Read every value below as a machine-learned estimate of what the stated method would give, not as a calculation or measurement. Some random noise has been added.

Checked the surrogate HSE trap binding energy (last interstitial only, all species neutral, positive if trapped) for Si containing an extra H atom between lattice sites attached to a single Se3V defect and got 2.7 eV.
For a complex of a manganese-for-germanium substitution and a zinc-for-silicon substitution in zinc-blende Si0.5Ge0.5 (an ordered alloy), surrogate HSE gives the binding energy of the complex for neutral pair from neutral constituents (> 0 is attractive) as about 0.7 eV.
If surrogate HSE is used for Pd at the Si position neighboring Hf at the Ge position in zinc-blende SiGe (No. 216, modeled as an ordered alloy), the resulting E_bind for neutral pair from neutral constituents (energy cost of separating the pair) is 1.86 eV.
The surrogate HSE result for the total binding energy (neutral cluster relative to all its separate neutral parts, positive if bound) of a complex of one vacancy and one P and three Bi on adjoining lattice sites in Si-I is 6.7 eV.
The surrogate HSE number for the binding energy (positive if they attract) (between neutral defects) of F on Ge's site next to interstitial Co in zinc-blende SiGe (F-43m, an ordered alloy) is 2.70 eV.
Density functional theory with surrogate HSE puts the sequential binding energy (energy with which the preformed neutral cluster holds one further neutral interstitial) for a vacancy decorated with four Ge on adjacent substitutional sites in diamond cubic Si (Fd-3m) with interstitial F attached at 2.1 eV.
Here the sequential binding energy (energy with which the preformed neutral cluster holds one further neutral interstitial) for an extra Sc atom between lattice sites bound to the vacancy-dopant cluster SeV in diamond cubic Si (Fd-3m) is given by surrogate HSE as about 2.7 eV.
Density functional theory with surrogate HSE puts the pairing energy for neutral defects (> 0 is attractive) for the Ca-Re pair (Ca_{Ge}–Re_{Si}) in zinc blende SiGe (ordered alloy structure) at 2.3 eV.
If you need the total binding energy (energy released on assembling the neutral cluster from isolated neutral defects) for a vacant site bordered by two Te and two Al in substitutional positions in diamond cubic Si (No. 227), surrogate HSE gives about 7.6 eV.
Next is an interstitial zinc atom neighboring a copper-on-germanium substitution (Zn_i–Cu_Ge) in zinc-blende Si0.5Ge0.5 (ordered alloy), where surrogate HSE puts the binding energy (positive if they attract) (between neutral defects) at 2.02 eV.
The full dissociation energy (cost of separating the cluster into a vacancy and individual dopants, all neutral) obtained with surrogate HSE for the dopant-decorated vacancy PGa2V in diamond cubic elemental silicon (Fd-3m) is about 4.69 eV.
The association energy for neutral defects (positive if bound) that surrogate HSE assigns to S on Si's site next to Sc on Si's site in diamond cubic Si (Fd-3m) is 2.8 eV.
This section concerns Ni at an interstitial site held at the Ga4V cluster in α-Ge (remark: all defects neutral), whose interstitial-to-cluster binding energy in surrogate HSE is about 2.4 eV.
Surrogate HSE complex binding energy (neutral defects, energy cost of separating the pair) for the P-Fe pair (P(Ge)–Fe(Si)) in zinc-blende Si0.5Ge0.5 (an ordered alloy): 1.74 eV.
The trap binding energy (last interstitial only, all species neutral, positive if trapped) that surrogate HSE assigns to interstitial Pd attached to a single C3V defect in diamond-cubic germanium is about 2.9 eV.
Within the surrogate HSE approximation, the binding energy E_b (neutral pair from neutral constituents, energy cost of separating the pair) for the (Nb_Ge–Cl_i) defect complex in germanium takes the value 2.5 eV.
